Machine-learning estimates for real and hypothetical materials (not calculations).

crystal; symmetry; case; functional; remark; result
rhombohedral magnesium selenite (MgSeO3); R-3, #148; for T = 300 K; ML-r2SCAN+U; -; lattice thermal conductivity without isotope scattering 10 W/m-K
monoclinic iodine pentoxide (I2O5); C2/c, #15; (20-1) surface plane; ML-RPBE; -; RPBE-calculated hydrogen adsorption energy ΔE_H* 0.0 eV
trigonal Mo6NpO12; P-31m, #162; -; ML-r²SCAN; -; estimated VBM–CBM gap 0.1 eV
amorphous B58Si38Zn4 oxide; -; -; ML-r2SCAN+rVV10; a learned potential made the glass; density 2.1 g/cm^3